Co3 Cu1 S8 Ti2 (space group Imm2, no. 44) by ML-r²SCAN -> mean sound speed 3.67 km/s
Cd4 O10 Si3 (space group Cmce, no. 64) by ML-r2SCAN+U -> mean sound speed 3.21 km/s
Nb4 O5 Ti1 (space group R-3m, no. 166) by ML-r²SCAN -> mean sound speed 4.95 km/s
KZnAu3(CN)6 (space group P312) by ML-r²SCAN -> mean sound speed 1.56 km/s